These calculated values have been blurred a little, so none is exact

We ran approximate r2SCAN on mobile interstitial Zr carrying total charge +2 in rhombohedral YOF (unpaired electrons: 2) (remark: In r2SCAN the search met a form with two or more host atoms on other elements' sites, 4.4 eV under the path's top; If the spin changes on the way, to 0 unpaired electrons, the barrier in r2SCAN could be as low as 4.44 eV; If the spin changes on the way, to 0 unpaired electrons, the barrier in HSE06 could be as low as 4.43 eV) and found that its kinetic barrier to long-range diffusion (within the (0 0 1) plane) is 5.02 eV.
When migration of interstitial C in YF3 [Pnma] (orthorhombic, charge +4) is calculated with approximate r2SCAN, the activation energy for migration (along [0 1 0]) is 2.11 eV.
We ran approximate r2SCAN on Cu_int with charge +2 in ZrO2 (tetragonal, unpaired electrons: 1) (remark: r2SCAN's barrier changed by +0.36 eV from the smaller supercell to the larger, so it may not be converged in the cell's size; With this defect the whole of the smaller supercell can distort from the tetragonal structure, and fall in r2SCAN by 0.7 eV; The lowest form's or the saddle's largest moves, in the smaller cell and then in HSE06, add up to over 0.8 Å, so HSE06's value is less sure) and found that its migration energy (in all three dimensions) is 1.53 eV.
When Ar migration by the interstitial mechanism in CdTe [F-43m] (zinc-blende, charge 0) is calculated with approximate HSE06, the rate-limiting migration barrier (in all three dimensions) is 0.7 eV.
When Hf migration by the interstitial mechanism in GaP [F-43m] (zinc-blende, charge +4) is calculated with approximate HSE06, the migration enthalpy (in all three dimensions) is 2.41 eV.
We ran approximate r2SCAN on Si interstitial [+2] in GeO2 [P42/mnm] (rutile) (remark: At the lowest form or the saddle a carrier is only weakly bound, and spreads over much of the supercell) and found that its rate-limiting migration barrier (along [0 0 1]) is 1.62 eV.
When Ge substituting W and migrating via a W vacancy in W [Im-3m] (bcc) is calculated with approximate r2SCAN, the migration barrier (in all three dimensions) is 2.28 eV.
We ran approximate r2SCAN on Zn in interstitial configuration [0] in MoS2 (bulk 2H) and found that its hopping barrier for long-range diffusion (within the (0 0 1) plane) is 1.18 eV.
We ran approximate r2SCAN on N_C with a neighbouring V_C in TaC [Fm-3m] (rock-salt) and found that its migration energy (in all three dimensions) is 3.31 eV.
When diffusing C interstitials in the +4 charge state in HfO2 [P21/c] (monoclinic) is calculated with approximate r2SCAN, the kinetic barrier to long-range diffusion (along [0 0 1]) is 0.41 eV.
When the Sn_Ga–V_Ga complex in the -2 charge state in GaAs [F-43m] (zinc-blende) is calculated with approximate r2SCAN, the diffusion barrier (in all three dimensions) is 2.12 eV.
We ran approximate r2SCAN on diffusing Cr interstitials with charge +1 in MgO (rock-salt, unpaired electrons: 5) and found that its kinetic barrier to long-range diffusion (in all three dimensions) is 0.99 eV.
When interstitial He atoms in TiC (rock-salt) is calculated with approximate r2SCAN, the migration barrier (in all three dimensions) is 0.23 eV.
When vacancy-mediated Be_B (V_B partner) with charge -4 in BN (zinc-blende) is calculated with approximate r2SCAN (remark: The guest and the vacancy have formal charges of one sign, so they may repel, and be kept together only by the definition), the diffusion barrier (in all three dimensions) is 3.38 eV.
We ran approximate r2SCAN on Na on interstitial sites in charge state +1 in 4H-SiC and found that its migration barrier (within the (0 0 1) plane) is 3.3 eV.
We ran approximate HSE06 on mobile interstitial S in charge state -2 in AlAs [F-43m] (zinc-blende) and found that its migration energy (in all three dimensions) is 1.57 eV.